Machine-learning estimates, not calculations

Crystal & Theory & Remark & Work of separation per unit area [J/m^2] \\
\hline
CaAg(001)/Ni$_{2}$In$_{3}$(0001) & estimated r2SCAN+rVV10 & - & 2.03 \\
Hf$_{2}$S(0001)/NiPS$_{3}$(001) & estimated r2SCAN+rVV10 & this method failed a lab check: work of separation & 4.05 \\
MgAu(110)/Nb$_{3}$B$_{4}$(101) & estimated r2SCAN+rVV10 & - & 2.79 \\
Cr$_{3}$Si(100)/KBr(110) & estimated r2SCAN+rVV10 & this method failed a lab check: work of separation & 0.88 \\
SrTiO$_{3}$(100)/LiOH(001) & estimated r2SCAN+rVV10 & - & 0.73 \\
TiTc(100)/ZnO(10$\bar{1}$0) & estimated r2SCAN+rVV10 & this method failed a lab check: work of separation & 2.55 \\
Pt$_{2}$Ge(10$\bar{1}$0)/Ni$_{3}$C(11$\bar{2}$3) & estimated r2SCAN+rVV10 & - & 3.62 \\
Mo$_{3}$B$_{2}$(110)/Ni$_{3}$N(10$\bar{1}$1) & estimated r2SCAN+rVV10 & - & 5.43 \\
Pt$_{2}$Ge$_{3}$(100)/β-W(111) & estimated r2SCAN+rVV10 & - & 4.95 \\
Pm-3m TaIr3(100) on Fd-3m MgIn2S4(100) & estimated r2SCAN+rVV10 & this method failed a lab check: work of separation & 2.53 \\
ZnO$_{2}$H$_{2}$(010)/BaBr$_{2}$(001) & estimated r2SCAN+rVV10 & - & 0.95 \\
tetragonal YSi$_{2}$(001)/TiAl(001) & estimated r2SCAN+rVV10 & - & 5.01 \\
Co$_{2}$MnSi(110)/TaRu(110) & estimated r2SCAN+rVV10 & - & 4.53 \\
GaSb(111)A/Mg$_{2}$Sn(111) & estimated r2SCAN+rVV10 & - & 0.94 \\
MoP(0001)/Cu$_{2}$ZnSiS$_{4}$(010) & estimated r2SCAN+rVV10 & this method failed a lab check: work of separation & 2.12 \\
P42/mnm RuO2(100) on R-3m CuRhO2(01-12) & estimated r2SCAN+rVV10 & this method failed a lab check: work of separation & 1.98 \\
Ta$_{4}$N$_{5}$(100)/Ni$_{3}$B(010) & estimated r2SCAN+rVV10 & - & 3.47 \\
MgPd(110)/WC(11$\bar{2}$0) & estimated r2SCAN+rVV10 & - & 2.91 \\
ZrPtGe(100)/NbPd$_{3}$(001) & estimated r2SCAN+rVV10 & - & 4.12 \\
Rh$_{2}$P(110)/Cr(110) & estimated r2SCAN+rVV10 & - & 4.22 \\
F-43m BeSe(111)A on P63/mmc BN(0001) & estimated r2SCAN+rVV10 & - & 0.36 \\
Nb$_{3}$Sn(110)/Ba$_{3}$W$_{2}$O$_{9}$(01$\bar{1}$2) & estimated r2SCAN+rVV10 & this method failed a lab check: work of separation & 1.59 \\
ZnPdF$_{6}$(0001)/CaPtF$_{6}$(01$\bar{1}$2) & estimated r2SCAN+rVV10 & - & 0.32 \\
ThN(110)/MgCl$_{2}$(0001) & estimated r2SCAN+rVV10 & this method failed a lab check: work of separation & 0.47 \\
ZrAl$_{3}$(001)/VP(10$\bar{1}$0) & estimated r2SCAN+rVV10 & - & 2.59 \\
Cu(111)/ThS$_{2}$(001) & estimated r2SCAN+rVV10 & this method failed a lab check: work of separation & 1.48 \\
P6/mmm AlB2(0001) on Fm-3m Rb2Se(111) & estimated r2SCAN+rVV10 & this method failed a lab check: work of separation & 0.31 \\
P21/c Bi2O3(010) on R-3m CuInO2(01-12) & estimated r2SCAN+rVV10 & - & 0.56 \\
P-3m1 Ag2F(10-10) on P6/mmm YGa2(11-20) & estimated r2SCAN+rVV10 & - & 2.44 \\
Pmmn Cu3Al(001) on P-3m1 MgCl2(0001) & estimated r2SCAN+rVV10 & this method failed a lab check: work of separation & 0.25 \\
Ta(110)/HgIn(11$\bar{2}$0) & estimated r2SCAN+rVV10 & - & 2.53 \\
YPt$_{3}$(110)/Sn(110) & estimated r2SCAN+rVV10 & - & 3.37 \\